Machine-learning estimates, not calculations

Calculations on N on S's site next to interstitial Fe in zinc-blende ZnS (F-43m) with ML-estimated HSE06 (remark: shallow levels aren't counted) yield a transition level above valence band (0/-1) of 2.77 eV.
With ML-predicted HSE06, we obtain for the aluminum–rhenium complex (AlGa–ReGa) in monoclinic Ga2O3 a binding energy (positive if they attract) (between neutral defects) of -0.02 eV.
With ML-estimated HSE06, we obtain for the molybdenum–sodium complex (Mo_Y–Na_i) in cubic Y2O3 a binding energy (positive if they attract) (between neutral defects) of 1.12 eV.
Calculations on the arsenic–fluorine complex (AsB–FN) in hexagonal BN with surrogate HSE06 yield a binding energy (positive if they attract) (between neutral defects) of 3.44 eV.
Calculations on diffusion of interstitial titanium in tetragonal ZrO2 (q = +3) with ML-r2SCAN yield a migration barrier of 2.2 eV.
Calculations on Be on Mo's site next to P on S's site in 2H-MoS2 (P63/mmc) with ML-HSE06 (remark: shallow levels aren't counted) yield a transition level above valence band (0/-1) of 0.23 eV.
Calculations on I on As's site next to interstitial vanadium (V, which isn't a vacancy) in CuAu-I ordered InGaAs2 (P-4m2) (an ordered alloy) with estimated HSE06 yield a binding energy (positive if they attract) (I_As(+2) + vanadium_i(+1) + e⁻ → I_As–vanadium_i(+2)) of -0.24 eV.
Calculations on diffusion of interstitial germanium in wurtzite ZnO (q = 0) with ML-HSE06 yield a migration barrier of 0.79 eV.
With surrogate r2SCAN, we obtain for diffusion of interstitial fluorine in rutile TiO2 (q = +1) a migration barrier of 1.5 eV.
With ML-predicted HSE06, we obtain for the lanthanum–nitrogen complex (La_Hf–N_i) in monoclinic HfO2 a binding energy (positive if they attract) (La_Hf(0) + N_i(+3) → La_Hf–N_i(+3)) of 0.79 eV.
Calculations on interstitial Cu next to interstitial Si in 4H-SiC (P63mc) with ML-HSE06 (remark: shallow levels aren't counted) yield a transition level above valence band (+3/+1) of 1.09 eV.
Calculations on Ge on C's site next to H on C's site in C (Fd-3m) with ML-predicted HSE06 (remark: shallow levels aren't counted) yield a transition level above valence band (0/-1) of 0.66 eV.
Calculations on the cadmium–molybdenum complex (CdZn–MoZn) in zincblende ZnSe with surrogate HSE06 yield a binding energy (positive if they attract) (Cd_Zn(0) + Mo_Zn(-1) → Cd_Zn–Mo_Zn(-1)) of 0.06 eV.
With ML-r2SCAN, we obtain for diffusion of interstitial barium in fluorite-type CaF2 (q = +2) a migration barrier of 2.57 eV.
Calculations on diffusion of interstitial sulfur in wurtzite BeO (q = 0) with ML-estimated r2SCAN yield a migration barrier of 1.51 eV.
With ML-estimated HSE06, we obtain for interstitial Na next to interstitial vanadium (V, which isn't a vacancy) in wurtzite AlN (P63mc) (remark: shallow levels aren't counted) a transition level above valence band (0/-1) of 5.58 eV.
Calculations on the arsenic–sodium complex (As_Si–Na_i) in alpha-quartz SiO2 (P3221, #154) with ML-estimated HSE06 (remark: shallow levels aren't counted) yield a transition level above valence band (0/-2) of 7.19 eV.
Calculations on diffusion of interstitial nickel in zincblende InP (q = +2) with surrogate HSE06 yield a migration barrier of 1 eV.
Calculations on diffusion of interstitial bromine in rutile SnO2 (q = -1) with ML-estimated r2SCAN yield a migration barrier of 0.34 eV.
Calculations on Sc migration by the interstitial mechanism in YF3 (Pnma) (orthorhombic, charge +1) with surrogate r2SCAN yield a migration barrier of 1.14 eV.
With surrogate HSE06, we obtain for the carbon–zinc complex (CO–ZnZr) in ZrSiO4 (I41/amd, #141) (remark: shallow levels aren't counted) a transition level above valence band (+5/+4) of 0.24 eV.
With surrogate HSE06, we obtain for P on Mg's site next to interstitial C in MgO (Fm-3m) a binding energy (positive if they attract) (between neutral defects) of 4.15 eV.
With estimated HSE06, we obtain for Re on Ti's site next to Si on Sr's site in tetragonal SrTiO3 (I4/mcm) a binding energy (positive if they attract) (between neutral defects) of 0.23 eV.
Calculations on the beryllium–copper complex (Be_In–Cu_i) in bixbyite In2O3 with ML-HSE06 yield a binding energy (positive if they attract) (Be_In(0) + Cu_i(+2) → Be_In–Cu_i(+2)) of 1.68 eV.
Calculations on P on Ge's site next to Sr on Ge's site in zinc-blende SiGe (F-43m) (an ordered alloy) with surrogate HSE06 yield a binding energy (positive if they attract) (P_Ge(+1) + Sr_Ge(-1) → P_Ge–Sr_Ge(0)) of 0.71 eV.
With ML-predicted HSE06, we obtain for the yttrium–cobalt complex (Y_La–Co_i) in hexagonal La2O3 (P-3m1, #164) a binding energy (positive if they attract) (Y_La(0) + Co_i(0) → Y_La–Co_i(0)) of 0.22 eV.
With ML-predicted HSE06, we obtain for Ta on W's site next to Zn on W's site in 2H-WSe2 (P63/mmc) (remark: shallow levels aren't counted) a transition level above valence band (-2/-3) of 1.23 eV.
Calculations on diffusion of interstitial iron in tetragonal SnO (q = +2) with ML-predicted r2SCAN yield a migration barrier of 0.67 eV.
With ML-estimated r2SCAN, we obtain for C migration by the interstitial mechanism in Al2O3 (C2/m) (θ-phase, charge +2) a migration barrier of 1.2 eV.
Calculations on diffusion of interstitial vanadium in zincblende GaSb (q = +2) with ML-estimated r2SCAN yield a migration barrier of 1.24 eV.
With surrogate r2SCAN, we obtain for diffusion of interstitial vanadium in orthorhombic Si2N2O (q = 0) a migration barrier of 0.77 eV.
With surrogate HSE06, we obtain for the arsenic–arsenic complex (AsGa–AsN) in hexagonal GaN (remark: shallow levels aren't counted) a transition level above valence band (+2/0) of 2.35 eV.